{"compound": "YNi2SbO6", "space_group": "R3, #146", "method": "ML-r2SCAN+U", "remark": "without LO-TO splitting", "top optical phonon [cm-1]": 685}
{"compound": "Zn2Pb3O8", "space_group": "P63mc, #186", "method": "ML-DFT (r2SCAN)", "remark": "without LO-TO splitting", "top optical phonon [cm-1]": 600}
{"compound": "Cd2AsPO7", "space_group": "C2/m", "method": "ML-PBE0", "remark": "without LO-TO splitting", "top optical phonon [cm-1]": 1093}
{"compound": "VAs3F20", "space_group": "Pnma, #62", "method": "ML-r2SCAN+rVV10", "remark": "without LO-TO splitting", "top optical phonon [cm-1]": 864}
{"compound": "Mg2BeSe3", "space_group": "Cc, #9", "method": "ML-r2SCANh", "remark": "without LO-TO splitting", "top optical phonon [cm-1]": 447}
{"compound": "BaMgCdTe3", "space_group": "Pmn21", "method": "ML-DFT (r2SCAN)", "remark": "without LO-TO splitting", "top optical phonon [cm-1]": 264}
{"compound": "BaZn2HgSe4", "space_group": "I-42d, #122", "method": "ML-DFT (r2SCAN)", "remark": "without LO-TO splitting", "top optical phonon [cm-1]": 223}
{"compound": "BaDy2MnO5", "space_group": "Pnma, #62", "method": "ML-r2SCAN+U+rVV10", "remark": "without LO-TO splitting", "top optical phonon [cm-1]": 612}
{"compound": "PbThI6", "space_group": "P-31c, #163", "method": "ML-r2SCAN+rVV10", "remark": "without LO-TO splitting", "top optical phonon [cm-1]": 152}
{"compound": "potassium metagallate", "space_group": "R-3m, #166", "method": "ML-r2SCAN+rVV10", "remark": "without LO-TO splitting", "top optical phonon [cm-1]": 595}
{"compound": "Pr3ONSe2", "space_group": "C2/m", "method": "ML-DFT (r2SCAN)", "remark": "without LO-TO splitting", "top optical phonon [cm-1]": 575}
{"compound": "Ba4Ir3O10", "space_group": "Cmce", "method": "ML-DFT (r2SCAN)", "remark": "without LO-TO splitting", "top optical phonon [cm-1]": 712}
{"compound": "U2Cu2In", "space_group": "Cmmm, #65", "method": "ML-DFT (r2SCAN)", "remark": "without LO-TO splitting", "top optical phonon [cm-1]": 191}
{"compound": "Ra2ScAmO6", "space_group": "Fm-3m, #225", "method": "ML-DFT (r2SCAN)", "remark": "without LO-TO splitting", "top optical phonon [cm-1]": 668}
{"compound": "BaSrAgBi", "space_group": "F-43m, #216", "method": "ML-r2SCAN+rVV10", "remark": "without LO-TO splitting", "top optical phonon [cm-1]": 105}
{"compound": "PbVF3", "space_group": "P4mm", "method": "ML-r2SCAN+U", "remark": "without LO-TO splitting", "top optical phonon [cm-1]": 415}
{"compound": "barium pentatitanate", "space_group": "P2/c, #13", "method": "ML-DFT (r2SCAN)", "remark": "without LO-TO splitting", "top optical phonon [cm-1]": 869}
{"compound": "GeNbTe3", "space_group": "P3m1", "method": "ML-r2SCAN+rVV10", "remark": "without LO-TO splitting", "top optical phonon [cm-1]": 277}
{"compound": "La4Pd7Au", "space_group": "P-1", "method": "ML-DFT (r2SCAN)", "remark": "without LO-TO splitting", "top optical phonon [cm-1]": 177}
{"compound": "Fe3Ge2", "space_group": "Pnma, #62", "method": "ML-DFT (r2SCAN)", "remark": "without LO-TO splitting", "top optical phonon [cm-1]": 316}
{"compound": "La4W3N10", "space_group": "I4/mmm", "method": "ML-DFT (r2SCAN)", "remark": "without LO-TO splitting", "top optical phonon [cm-1]": 873}
{"compound": "SrZrF6", "space_group": "P21/c", "method": "ML-DFT (r2SCAN)", "remark": "without LO-TO splitting", "top optical phonon [cm-1]": 596}
{"compound": "Ba2Ta2O7", "space_group": "P1, #1", "method": "ML-DFT (r2SCAN)", "remark": "without LO-TO splitting", "top optical phonon [cm-1]": 878}
{"compound": "Ba8Bi5F", "space_group": "P222, #16", "method": "ML-DFT (r2SCAN)", "remark": "without LO-TO splitting", "top optical phonon [cm-1]": 172}